* AgMgNb (I4/mmm, tetragonal): ML-r²SCAN highest plasma frequency 5.7 eV
* Ba2NNb2O5 (Pmma, orthorhombic): ML-r²SCAN highest plasma frequency 3.9 eV
* Fe3NiIr2Zn2O (Amm2): ML-r²SCAN highest plasma frequency 3.8 eV
* Ag3MgO2Zn4 (P-4m2, tetragonal): ML-r²SCAN highest plasma frequency 6.3 eV
* B4Ir5Ti2 (Fmmm, orthorhombic): ML-r²SCAN highest plasma frequency 4.1 eV
* Cr3MnSnV (P3m1, trigonal): ML-r²SCAN highest plasma frequency 2.7 eV
* Ga2NiZn4 (P1, triclinic): ML-r²SCAN highest plasma frequency 5.8 eV
* Mg4InRa3 (Pmmm): ML-r²SCAN highest plasma frequency 3.7 eV
* Fe2Mn2NiPdPt2 (P-3m1, trigonal): ML-r²SCAN highest plasma frequency 5.5 eV
* Ca2RhGe (Amm2): ML-r²SCAN highest plasma frequency 5.3 eV
* B6Er2Mn (Pbam, orthorhombic): ML-r²SCAN highest plasma frequency 2.1 eV
* CGa2Mn4 (I4/mmm, tetragonal): ML-r²SCAN highest plasma frequency 3.0 eV
* C6ScTi3Zr2 (C2/m, monoclinic): ML-r²SCAN highest plasma frequency 4.5 eV
* Ti4Pt2P3 (Amm2): ML-r²SCAN highest plasma frequency 2.6 eV
* Hf2Ge3CuZn2 (P3m1): ML-r²SCAN highest plasma frequency 4.5 eV
* IrSnSrZn (P4/nmm, tetragonal): ML-r2SCAN+rVV10 highest plasma frequency 5.1 eV
* OsRh8 (I4/mmm): ML-r²SCAN highest plasma frequency 7.3 eV
* YNiGa5 (P4/mmm): ML-r²SCAN highest plasma frequency 6.4 eV
* Co2LaV2 (I4/mmm, tetragonal): ML-r²SCAN highest plasma frequency 4.2 eV
* Ge6Mn6Si2ThZr (P3m1, trigonal): ML-r²SCAN highest plasma frequency 2.1 eV
* Al3B6Cu2 (Cmmm, orthorhombic): ML-r²SCAN highest plasma frequency 6.7 eV
* Cu2MnRh (Pmmn, orthorhombic): ML-r²SCAN highest plasma frequency 4.2 eV
* BaCaMg (I4mm, tetragonal): ML-r²SCAN highest plasma frequency 3.3 eV
* MoNi4 (I4/m): ML-r²SCAN highest plasma frequency 3.7 eV